Machine-learning estimates, not calculations

ML-predicted r2SCAN+rVV10 predicts that a NiAl(110)/HfRu(100) junction has an interface separation energy of 4.07 J/m^2. ML-predicted r2SCAN+rVV10 predicts that a HfRu(111)/Ti2AlC(0001) junction has an interface separation energy of 4.62 J/m^2. ML-predicted r2SCAN+rVV10 predicts that a Mo3Si(111)/Sb2TeSe2(0001) junction (remark: this method failed a lab check: work of separation) has an interface separation energy of 2.57 J/m^2. ML-predicted r2SCAN+rVV10 gives a SrHg(110)/YB2(11-20) junction an interface separation energy of 2.14 J/m^2.